Estimates for ideal, clean interfaces

Compound; Functional; Interfacial work of separation [J/m²]
In(110) on an Au(111) substrate; surrogate r2SCAN+rVV10; 1.81
Cs(100) on a NdSb(100) substrate; surrogate r2SCAN+rVV10; 0.4